Surrogate-model predictions (not first-principles results):

ML-r2SCAN+rVV10 with HSE06 band edges predicts that sulfur-site arsenic in InSnS3 in C2/m, No. 12 (remark: further charges may be stable) has a (0/-) thermodynamic transition level above the valence band edge of 0.22 eV.